compound & symmetry & system & functional & remark & result \\
\hline
Au₄C₉Y₁₁ & Cmmm, #65 & - & ML-DFT-r2SCAN & - & modulus of rigidity (G) 55 GPa \\
BaTi₀.₇₅Sn₀.₂₅O₃/SrSnO₃, strained to La₀.₅Y₀.₅Al₀.₅Sc₀.₅O₃ (001) & - & - & an ML model of a dielectric-dependent hybrid+SOC & this method failed a lab check & hole barrier from BaSn₀.₂₅Ti₀.₇₅O₃ into SrSnO₃ 0.73 eV \\
film of LaS on O-terminated diamond(001) & - & - & ML-r2SCAN with HSE06 band edges & this method failed a lab check & n-type Schottky barrier height 3.71 eV \\
BeS (beryllium sulfide) & P6₃mc, #186 & Be interstitial & ML-r2SCAN+rVV10 with HSE06 band edges & further charges may be stable & (+/0) CTL above the VBM 3.22 eV \\
Cr₃GaTe₈V & R3m, #160 & - & ML-r2SCAN+rVV10 & - & plasma energy ħω_p 0.96 eV \\
Co(0001) deposited on CaTiO₃(001) & - & - & ML-r2SCAN+rVV10 with HSE06 band edges & - & n-type Schottky barrier height 0.19 eV \\
amorphous SiO₂ with a Rh₃Al metal gate & - & - & ML-DFT-r2SCAN & a learned potential made the glass; this method failed a lab check & effective metal work function 4.55 eV \\
Nb₂CS₂–ML ZrS₃ interface & - & - & ML-r2SCAN+rVV10 & - & unrelaxed work of separation W_sep 0.29 J/m² \\
glassy Si-Al-B-O-N (cation ratio Si:Al:B = 64:24:12, N/(N+O) = 0.2) & - & - & ML-r2SCAN with HSE06's shift & a learned potential made the glass; this method failed a lab check & predicted Tauc gap energy E_T 5.87 eV \\
C2/c BiVO4(010) on Pm-3m BaSnO3(110), fit 2 & - & - & ML-r2SCAN+rVV10 with HSE06 band edges & - & hole barrier from BiVO₄ into BaSnO₃ 0.42 eV \\
a-SiO₂/(Li,Ce)O_x/a-HfO₂ (Li:Ce = 75:25 in the interlayer) & - & - & ML-DFT-r2SCAN & a learned potential made the glass; this method failed a lab check; the HfO2 is largely crystalline & ΔVt -0.840 V \\
In₂La₃NaSe₈ & I-42d, #122 & Se vacancy, in the growth regime where the defect forms most readily & ML-r2SCAN+rVV10 with HSE06 band edges & further charges may be stable & defect formation energy at mid-gap 1.18 eV \\
F₆MgRa₂ & I4/mmm, #139 & - & ML-r2SCAN+rVV10 and HSE06 & - & electronic contribution to the dielectric constant 2.40 \\
Hf₅O₁₉W₃ & C2, #5 & - & ML-DFT-r2SCAN & - & electronic contribution to the dielectric constant 4.93 \\
MgTe₀.₅₆₂₅S₀.₄₃₇₅/InP, strained to GaAs (001) & - & - & ML-HSE06+SOC & this method failed a lab check & electron barrier from MgS₀.₄₃₇₅Te₀.₅₆₂₅ into InP -0.64 eV \\
Zn dissolved in Al at 700 K & - & - & ML-DFT-r2SCAN & - & Gibbs energy of GB segregation -0.16 eV \\